Estimates for ideal, clean interfaces

Within estimated r2SCAN+rVV10, P-4m2 AlInP2(001) [zincblende (100)] on I4/mmm OsAl2(110) is found to have a W_sep of 1.65 J m⁻².

Within estimated r2SCAN+rVV10, cubic Nb₃Al₂C(100) on top of silica(001) (I4̄2d) (remark: this method failed a lab check: work of separation) is found to have a W_sep of 2.71 J m⁻².

Within estimated r2SCAN+rVV10, Pnnm CrB4(100) on R3m MoS2(0001) (remark: this method failed a lab check: work of separation) is found to have a W_sep of 1.84 J m⁻².

Within estimated r2SCAN+rVV10, trigonal Co₂AlSi₂(0001) on top of rhombohedral indium monoselenide (0001) (remark: this method failed a lab check: work of separation) is found to have a W_sep of 0.35 J m⁻².

cubic rubidium hexachloroplumbate (110) on top of tin selenide (111) (Cmcm) was studied in estimated r2SCAN+rVV10, where its W_sep equals 0.37 J m⁻².

Within estimated r2SCAN+rVV10, P-4m2 Ga2AsP(001) [zincblende (100)] on Cmcm DyCl3(001) is found to have a W_sep of 0.23 J m⁻².

orthorhombic FeAl₆(001) on top of hexagonal lithium peroxide (101̄0) was studied in estimated r2SCAN+rVV10 (remark: this method failed a lab check: work of separation), where its W_sep equals 4.17 J m⁻².

Within estimated r2SCAN+rVV10, Fm-3m CoSi2(110) on P-3m1 CaCd2P2(0001) (remark: this method failed a lab check: work of separation) is found to have a W_sep of 1.32 J m⁻².

rhombohedral indium fluoride (101̄4) on top of rhombohedral TiNb₃O₆(101̄1) was studied in estimated r2SCAN+rVV10, where its W_sep equals 1.79 J m⁻².

Within estimated r2SCAN+rVV10, rhombohedral antimony(0001) on top of trigonal CaMg₂As₂(0001) (remark: this method failed a lab check: work of separation) is found to have a W_sep of 0.61 J m⁻².

rhombohedral PdCoO₂(011̄2) on top of tetragonal germanium dioxide (100) was studied in estimated r2SCAN+rVV10 (remark: this method failed a lab check: work of separation), where its W_sep equals 1.33 J m⁻².

Within estimated r2SCAN+rVV10, Fd-3m HfW2(111) on I4/mmm MoSi2(110) is found to have a W_sep of 4.9 J m⁻².

rhombohedral diyttrium carbide (101̄4) on top of cubic sodium chloride (100) was studied in estimated r2SCAN+rVV10 (remark: this method failed a lab check: work of separation), where its W_sep equals 0.29 J m⁻².

Within estimated r2SCAN+rVV10, tetragonal tungsten disilicide (001) on top of β-MoTe₂(001) is found to have a W_sep of 0.85 J m⁻².

Within estimated r2SCAN+rVV10, B2 TbMg(110) on top of α-W(110) is found to have a W_sep of 3.14 J m⁻².

Within estimated r2SCAN+rVV10, tetragonal CuBSe₂(101) on top of tetragonal tin monoxide (001) is found to have a W_sep of 0.61 J m⁻².

monoclinic manganese phosphorus trisulfide (001) on top of cubic indium phosphide (110) was studied in estimated r2SCAN+rVV10, where its W_sep equals 0.24 J m⁻².

Within estimated r2SCAN+rVV10, Ima2 Ba2In2O5(100) on P-4m2 InGaSb2(112) [zincblende (110)] is found to have a W_sep of 1.99 J m⁻².

lanthanum(111) deposited on yttrium monosilicide (111) (CrB structure) was studied in estimated r2SCAN+rVV10 (remark: this method has passed no lab check, and failed one on pairs that react), where its W_sep equals 1.96 J m⁻².

cubic hafnium carbide (100) on top of tetragonal praseodymium oxybromide (001) was studied in estimated r2SCAN+rVV10 (remark: this method failed a lab check: work of separation), where its W_sep equals 0.34 J m⁻².

Within estimated r2SCAN+rVV10, hexagonal Pt₂Si₃(0001) on top of cubic Pd₃Sn(111) is found to have a W_sep of 2.84 J m⁻².

Within estimated r2SCAN+rVV10, tetragonal hafnium dihydride (112) on top of hexagonal cadmium sulfide (101̄0) (remark: this method failed a lab check: work of separation) is found to have a W_sep of 1.22 J m⁻².

α-Ta(100) on top of cubic calcium(111) was studied in estimated r2SCAN+rVV10, where its W_sep equals 1.88 J m⁻².

Within estimated r2SCAN+rVV10, cubic Mo₃Ge(110) on top of hexagonal YCu₅(101̄0) is found to have a W_sep of 3.68 J m⁻².